LiYVO4 in R3c / ML-HSE / predicted band gap 2.86 eV
Ca2CoO5 in C2/c / ML-HSE / predicted band gap 1.32 eV
Ga6CdMnO12 in C2/c / ML-HSE / predicted band gap 3.51 eV
Fe2PaO6 in I4/mmm / ML-HSE / predicted band gap 0.00 eV